# Output of a DFT surrogate for possibly hypothetical materials (not simulated directly)

At the ML-r²SCAN level, Ru5Ga (Cmmm, no. 65) shows an interband ε2 (1.25 eV) of 69.

At the ML-r²SCAN level, Hf2Ir3Si (Cmmm) shows an interband ε2 (1.25 eV) of 18.7.

According to ML-r²SCAN, DyCaAgPd (I-43m) has an interband ε2 (1.25 eV) of 11.7.

According to ML-r2SCAN+U, SrAg3Fe4O12 (Im-3, no. 204) has an interband ε2 (1.25 eV) of 6.9.

At the ML-r²SCAN level, Ga4Pd3 (I4/mmm, no. 139) shows an interband ε2 (1.25 eV) of 27.7.

At the ML-r²SCAN level, CaLaIr4Ga4 (P4/mmm, no. 123) shows an interband ε2 (1.25 eV) of 21.2.

According to ML-r2SCAN+rVV10, Sc3Sb2S (Immm, no. 71) has an interband ε2 (1.25 eV) of 9.1.

At the ML-r²SCAN level, Ta40Mo4PtW28Au7 (P4/mmm, no. 123) shows an interband ε2 (1.25 eV) of 38.4.

At the ML-r²SCAN level, Fe6Zn2Sn (Fm-3m, no. 225) shows an interband ε2 (1.25 eV) of 22.9.

According to ML-r²SCAN, Y2V3Ga4 (P21/c) has an interband ε2 (1.25 eV) of 25.7.

According to ML-r²SCAN, Sr2Pd6AlP (R-3m, no. 166) has an interband ε2 (1.25 eV) of 26.4.

According to ML-r²SCAN, Zr11V4Mo10 (Cm) has an interband ε2 (1.25 eV) of 42.0.

At the ML-r²SCAN level, LaRuCu2Al4 (R3m, no. 160) shows an interband ε2 (1.25 eV) of 24.8.

According to ML-r²SCAN, Ba6Pd2Zn (P-31m, no. 162) has an interband ε2 (1.25 eV) of 19.8.

According to ML-r2SCAN+U, Pb2LaMn2O7 (I4/mmm, no. 139) has an interband ε2 (1.25 eV) of 2.64.

At the ML-r²SCAN level, Hf3PdPt12 (P4/mmm, no. 123) shows an interband ε2 (1.25 eV) of 27.9.